ML-r2SCAN with hybrid band edges gives the a-Y0.6Tb0.4O1.5/Si interface (remark: a learned potential made the glass; this method failed a lab check; 4f levels left out) a CBO (Y0.6Tb0.4O1.5 minus Si) of 1.57 eV.
ML-r2SCAN with hybrid band edges predicts that the a-Lu0.9Ba0.1O1.45/GaN interface (remark: a learned potential made the glass; this method failed a lab check) has a CBO (Lu0.9Ba0.1O1.45 minus GaN) of 1.43 eV.
ML-r2SCAN with hybrid band edges predicts that amorphous Mg0.6Hf0.4O1.4 on GaN (remark: a learned potential made the glass; this method failed a lab check) has a CBO (Mg0.6Hf0.4O1.4 minus GaN) of 1.58 eV.
ML-r2SCAN with hybrid band edges predicts that the a-Sr0.8Zn0.2O/GaN interface (remark: a learned potential made the glass; this method failed a lab check) has a CBO (Sr0.8Zn0.2O1 minus GaN) of 0.87 eV.
ML-r2SCAN with hybrid band edges gives the a-HfMgO3/3C-SiC interface (remark: a learned potential made the glass; this method failed a lab check) a CBO (HfMgO3 minus 3C-SiC) of 2.81 eV.
ML-r2SCAN with hybrid band edges predicts that the a-Mg0.8Ca0.2O/single-layer WS2 interface (remark: a learned potential made the glass; this method failed a lab check) has a CBO (Mg0.8Ca0.2O1 minus WS2) of 2.80 eV.
ML-r2SCAN with hybrid band edges gives the a-Hf0.8Ti0.2O2/GaAs interface (remark: a learned potential made the glass; this method failed a lab check) a CBO (Hf0.8Ti0.2O2 minus GaAs) of 1.52 eV.
ML-r2SCAN with hybrid band edges gives the a-Zr0.7Sn0.3O2/4H-SiC interface (remark: a learned potential made the glass; this method failed a lab check) a CBO (Zr0.7Sn0.3O2 minus 4H-SiC) of -0.29 eV.
ML-r2SCAN with hybrid band edges gives the a-Sr0.8Ti0.2O1.2/single-layer WS2 interface (remark: a learned potential made the glass; this method failed a lab check) a CBO (Sr0.8Ti0.2O1.2 minus WS2) of 3.15 eV.
ML-r2SCAN with hybrid band edges predicts that amorphous Y0.8Zr0.2O1.6 on Ge7Sn (remark: a learned potential made the glass; this method failed a lab check) has a CBO (Y0.8Zr0.2O1.6 minus Ge7Sn) of 2.95 eV.
ML-r2SCAN with hybrid band edges gives the a-HfMgO3/GaAs interface (remark: a learned potential made the glass; this method failed a lab check) a CBO (HfMgO3 minus GaAs) of 2.13 eV.
ML-r2SCAN with hybrid band edges predicts that the a-Si0.8B0.2O0.76N0.76/GaN interface (remark: a learned potential made the glass; this method failed a lab check) has a CBO (Si0.8B0.2O0.76N0.76 minus GaN) of 3.31 eV.
ML-r2SCAN with hybrid band edges, after melting in r2SCAN gives the a-Zr0.7Sc0.3O1.85/Si interface (remark: this method failed a lab check) a CBO (Zr0.7Sc0.3O1.85 minus Si) of 1.22 eV.
ML-r2SCAN with hybrid band edges predicts that the a-Ga0.9Al0.1O1.09N0.27/single-layer WSe2 interface (remark: a learned potential made the glass; this method failed a lab check) has a CBO (Ga0.9Al0.1O1.09N0.27 minus WSe2) of -0.51 eV.
ML-r2SCAN with hybrid band edges predicts that the a-HfGeO4/GaN interface (remark: a learned potential made the glass; this method failed a lab check) has a CBO (HfGeO4 minus GaN) of 1.60 eV.
ML-r2SCAN with hybrid band edges gives the a-Si0.8Tm0.2O1.9/In2AsP interface (remark: a learned potential made the glass; this method failed a lab check; 4f levels left out) a CBO (Si0.8Tm0.2O1.9 minus In2AsP) of 4.34 eV.
ML-r2SCAN with hybrid band edges predicts that the a-Sn0.7Si0.3O2/GaN interface (remark: a learned potential made the glass; this method failed a lab check) has a CBO (Sn0.7Si0.3O2 minus GaN) of -0.41 eV.
ML-r2SCAN with hybrid band edges predicts that amorphous Al2Si2O7 on Ge (remark: a learned potential made the glass; this method failed a lab check) has a CBO (Al2Si2O7 minus Ge) of 3.91 eV.
ML-r2SCAN with hybrid band edges gives amorphous La0.8Si0.2O1.16N0.29 on monolayer WS2 (remark: a learned potential made the glass; this method failed a lab check) a CBO (La0.8Si0.2O1.16N0.29 minus WS2) of 2.82 eV.
ML-r2SCAN with hybrid band edges gives the a-Be0.6Zr0.4O1.4/InGaAs2 interface (remark: a learned potential made the glass; this method failed a lab check) a CBO (Be0.6Zr0.4O1.4 minus InGaAs2) of 2.95 eV.
ML-r2SCAN with hybrid band edges predicts that the a-Ga0.6Zr0.4O1.7/single-layer MoSe2 interface (remark: a learned potential made the glass; this method failed a lab check) has a CBO (Ga0.6Zr0.4O1.7 minus MoSe2) of 0.82 eV.
ML-r2SCAN with hybrid band edges predicts that the a-BeO0.61N0.26/single-layer WS2 interface (remark: a learned potential made the glass; this method failed a lab check) has a CBO (Be1O0.61N0.26 minus WS2) of 3.25 eV.
ML-r2SCAN with hybrid band edges gives amorphous Pr2Si2O7 on 4H-SiC (remark: a learned potential made the glass; this method failed a lab check; 4f levels left out) a CBO (Pr2Si2O7 minus 4H-SiC) of 1.63 eV.
ML-r2SCAN with hybrid band edges predicts that the a-Tb0.7Nb0.3O1.8/InP interface (remark: a learned potential made the glass; this method failed a lab check; 4f levels left out) has a CBO (Tb0.7Nb0.3O1.8 minus InP) of 2.05 eV.